VS$_2$/single-layer InSe contact by ML-r2SCAN+rVV10 with HSE06 band edges (remark: this method failed a lab check) -> electron barrier 1.40 eV
K$_3$NaFeWO$_8$ (P3m1), interstitial O ($\mathrm{O_{i}}$) diffusion, path: the easiest by ML-r2SCAN+U on a learned potential's paths -> migration barrier 0.94 eV